Surrogate-model predictions for possibly hypothetical materials:

GaY2Zn5 (Cmcm)
functional: ML-PBEsol
resistivity at 300 K: 40 μΩ cm

Mg2Pd5Zn5(101) (C2/m)
functional: ML-r²SCAN
work function: 4.4 eV